Values estimated by a neural network (not simulated directly):

amorphous 76.2TiO2–18MgO–5.8La2O3 (mol%) by ML-r2SCAN (remark: a learned potential made the glass) → dielectric constant κ (static) 27
ReC2H (P63mc) by ML-r²SCAN+rVV10 → bulk modulus K 187 GPa
NaIrAl2 (Fm-3m) by ML-r2SCAN → electrical resistivity at 300 K 14 micro-ohm cm
amorphous Hf79W21 oxide by ML-r²SCAN+rVV10 (remark: a learned potential made the glass) → ΔEf -3.3 eV/atom
Mg2SbN3 (Cmc21), Si on Sb's site by ML-r²SCAN with HSE06 band edges (remark: further charges may be stable) → (0/-) acceptor level above the valence band 1.2 eV
Ga2BP3O12 (P63/m), neutral P monovacancy, P-rich by ML-r²SCAN+U → defect formation energy 12.8 eV
a-Ta0.6Al0.27Lu0.13O2.1 by ML-r2SCAN (remark: a learned potential made the glass) → dielectric constant κ (static) 14
Ta2In2Mo2RuO19 (P21) by ML-r²SCAN+rVV10, averaged at 300 K → average hole effective mass 17 mₑ
GeO2 (I-42d), (100) surface by ML-r2SCAN → surface energy per unit area 1.2 J/m^2
Tl3N9B36C (R3m) by ML-r2SCAN → static dielectric constant ε0 11
SrZr8Bi3N (P4/mmm) by ML-r²SCAN+rVV10 → plasma frequency 2.8 eV
N2H6TeI2 (C2/c) by ML-r²SCAN+rVV10 → ΔHf -0.4 eV/atom
Cd4Te3Se (P-43m), C-for-Se substitution by ML-r²SCAN+rVV10 with HSE06 band edges (remark: further charges may be stable) → (0/-) acceptor level above the valence band 0.5 eV
Cs2Pt3Se4 (Fmmm), (311) face by ML-r2SCAN → E_vac − E_VBM 4.1 eV
Ra2ZnGe2O7 (P-421m), In-for-Zn substitution by ML-DD-RSH-CAM (remark: further charges may be stable) → (+/0) donor level above the valence band 6.2 eV
Cu(BrO3)2 (P-1), at 300 K by ML-r²SCAN+rVV10 → κ_lat without phonon-isotope scattering 2.1 W/(m K)
Sc2Mn7 (P1), single Mn ↔ Sc site swap, charge: 0 by ML-r2SCAN → E_f (close antisite pair) 1.1 eV
ZnBe2V2O8 (P-3) by ML-HSE06 → predicted electronic band gap 4.8 eV
GaFeO4·H2O (P-1), Au on Ga's site by ML-HSE06 (remark: further charges may be stable) → (0/-) acceptor level above the valence band 2.4 eV
NaLuTe2 (R-3m) by ML-r²SCAN+rVV10 → conduction-band effective mass 0.4 mₑ
BiN/amorphous ZrO2 interface by ML-r2SCAN (remark: a learned potential made the glass; this method failed a lab check) → WF_eff 4.2 eV
MgTiO3(0001)–Tl(0001) interface by ML-r²SCAN+rVV10 (remark: this method failed a lab check) → work of separation 0.6 J/m^2
LiBa2AtO6 (P-1) by ML-HSE06 → predicted electronic band gap 2.6 eV
Ga3Ni3Rh2 (P42/mnm), neutral Rh monovacancy, Rh-rich by ML-r2SCAN → defect formation energy 1.2 eV
La5Ir3Sn2 (I213) by ML-r2SCAN → plasma frequency 1.6 eV
MgSi23 (Pm-3n) by ML-r2SCAN → hole effective mass mp* 0.5 mₑ
Li4Al2Ti5Ta4O25 (P1) by ML-HSEsol (remark: without LO-TO splitting) → highest phonon wavenumber at q = 0 (without LO–TO splitting) 980 cm^-1
RbMg3Ti7SiO16 (P1) by ML-HSE06 → predicted electronic band gap 1.8 eV
La3Al2Se7 (P3) by ML-r²SCAN+rVV10 → hole effective mass mp* 3.2 mₑ
SrLaSbTe (R3m), Zr-for-La substitution by ML-r²SCAN+rVV10 with HSE06 band edges (remark: further charges may be stable) → (0/-) acceptor level above the valence band 1.1 eV
ML MoTe2/PtTe2 interface by ML-r²SCAN+rVV10 with HSE06 band edges (remark: this method failed a lab check) → Schottky barrier to the conduction band 0.6 eV
BaBi4Ti4O15 (P31m) by ML-r2SCAN → shear modulus μ 47 GPa